{"formula": "CaAcIn3O7", "sg": "Cmm2", "xc": "ML-r2SCAN", "abs(dh) [pC/N]": 1.22}
{"formula": "monoclinic Ba2Cl8O24PdPt", "sg": "#4", "xc": "ML-r2SCAN", "abs(dh) [pC/N]": 1.63}
{"formula": "hexagonal BrLi", "sg": "#186", "xc": "ML-r2SCAN", "abs(dh) [pC/N]": 0.97}
{"formula": "Zr3O5(O2)", "sg": "I4cm", "xc": "ML-r2SCAN", "abs(dh) [pC/N]": 0.57}
{"formula": "triclinic AlInSSe3Zn", "sg": "#1", "xc": "ML-r2SCAN+rVV10 and r2SCAN", "abs(dh) [pC/N]": 0.41}
{"formula": "monoclinic GaO6Y3", "sg": "#5", "xc": "ML-r2SCAN and HSE06", "abs(dh) [pC/N]": 0.53}
{"formula": "tetragonal AgAlGeS4", "sg": "#82", "xc": "ML-r2SCAN+rVV10 and r2SCAN", "abs(dh) [pC/N]": 0.02}
{"formula": "tetragonal CdIn2N4Sn", "sg": "#121", "xc": "ML-r2SCAN", "abs(dh) [pC/N]": 0.00}
{"formula": "orthorhombic AuHO4Zr", "sg": "#17", "xc": "ML-r2SCAN", "abs(dh) [pC/N]": 0.02}
{"formula": "CsRbCl2O6", "sg": "R3m", "xc": "ML-r2SCAN", "abs(dh) [pC/N]": 4.54}
{"formula": "KBrO3", "sg": "R3m", "xc": "ML-r2SCAN", "abs(dh) [pC/N]": 30.70}
{"formula": "tetragonal AlBCrInS6", "sg": "#82", "xc": "ML-r2SCAN+rVV10 and r2SCAN", "abs(dh) [pC/N]": 0.44}